At the ML-r²SCAN level, cubic Ca7Y10Ga14Ni [Fm-3m, no. 225] shows a bare plasma frequency ωpl of 2.15 eV.

At the ML-r²SCAN level, Ni5FeIr6 [Immm] shows a bare plasma frequency ωpl of 3.78 eV.

According to ML-r²SCAN, Sc4CuZn2Ga [R-3m] has a bare plasma frequency ωpl of 3.73 eV.

At the ML-r2SCAN+rVV10 level, tetragonal CsLa7As4Te2Se [I-4m2, no. 119] shows a bare plasma frequency ωpl of 3.07 eV.

At the ML-r²SCAN level, orthorhombic PtCu2Zn8 [Imm2, no. 44] shows a bare plasma frequency ωpl of 6.57 eV.

According to ML-r²SCAN, rhombohedral Mn2Cu4GaSi [R-3m, no. 166] has a bare plasma frequency ωpl of 5.69 eV.

According to ML-r²SCAN, orthorhombic Sb3NiZn2 [Pnma, no. 62] has a bare plasma frequency ωpl of 3.56 eV.

At the ML-r²SCAN level, orthorhombic MgIrSn2 [Cmcm, no. 63] shows a bare plasma frequency ωpl of 4.08 eV.

At the ML-r²SCAN level, HfZr2Pd4Sb4 [Pm] shows a bare plasma frequency ωpl of 1.12 eV.

According to ML-r²SCAN, triclinic Sr3Zr2Zn11Cu4Sb2 [P-1, no. 2] has a bare plasma frequency ωpl of 2.60 eV.

According to ML-r²SCAN, monoclinic Sr8PdIn2 [C2/m, no. 12] has a bare plasma frequency ωpl of 1.71 eV.

At the ML-r²SCAN level, CaRhIn [C2/m] shows a bare plasma frequency ωpl of 3.89 eV.

At the ML-r²SCAN level, Zr2TaTc2C3 [F-43m] shows a bare plasma frequency ωpl of 3.65 eV.

According to ML-r²SCAN, orthorhombic YRhAl2 [Cmcm, no. 63] has a bare plasma frequency ωpl of 4.41 eV.

At the ML-r²SCAN level, monoclinic W2VC2 [C2/m, no. 12] shows a bare plasma frequency ωpl of 4.43 eV.

At the ML-r²SCAN level, Zr5S8 [C2/m] shows a bare plasma frequency ωpl of 2.93 eV.

According to ML-r²SCAN, tetragonal BaMg2PtAg [I4mm, no. 107] has a bare plasma frequency ωpl of 4.61 eV.

According to ML-r²SCAN, tetragonal Ti5InMg4 [P4/mmm, no. 123] has a bare plasma frequency ωpl of 2.53 eV.

According to ML-r²SCAN, trigonal PdCrIrO6 [P-31c, no. 163] has a bare plasma frequency ωpl of 1.34 eV.

At the ML-r2SCAN+rVV10 level, trigonal ZnCo2Se4 [P3m1, no. 156] shows a bare plasma frequency ωpl of 1.66 eV.

At the ML-r²SCAN level, rhombohedral Mg2PdAu [R-3m, no. 166] shows a bare plasma frequency ωpl of 7.71 eV.

At the ML-r²SCAN level, orthorhombic Os3Si [Pmmn, no. 59] shows a bare plasma frequency ωpl of 4.38 eV.

At the ML-r²SCAN level, orthorhombic GdGaSn2 [Cmcm, no. 63] shows a bare plasma frequency ωpl of 4.04 eV.

At the ML-r²SCAN level, orthorhombic Ca2Cu2Si3 [Cmcm, no. 63] shows a bare plasma frequency ωpl of 3.48 eV.

At the ML-r²SCAN level, orthorhombic IrCuGaAl [Cmme, no. 67] shows a bare plasma frequency ωpl of 1.83 eV.

According to ML-r²SCAN, trigonal NiOs2 [P-3m1, no. 164] has a bare plasma frequency ωpl of 6.87 eV.

At the ML-r2SCAN, from the Fermi surface level, monoclinic Ba2Sb3RuPt2 [P2/c, no. 13] shows a ⟨ωp⟩ of 2.96 eV.

At the ML-r²SCAN level, tetragonal Ti3Hg4C2 [I4cm, no. 108] shows a bare plasma frequency ωpl of 4.01 eV.

At the ML-r²SCAN level, orthorhombic TiIrO4 [Cmmm, no. 65] shows a bare plasma frequency ωpl of 1.86 eV.

According to ML-r²SCAN, tetragonal Ni2PdCuN [P4/nmm, no. 129] has a bare plasma frequency ωpl of 3.74 eV.

At the ML-r²SCAN level, tetragonal Hf3Mn2Pt [P4/mmm, no. 123] shows a bare plasma frequency ωpl of 3.34 eV.

According to ML-r²SCAN, VSi2Ni5Sn7Ru3 [I-42m] has a bare plasma frequency ωpl of 2.32 eV.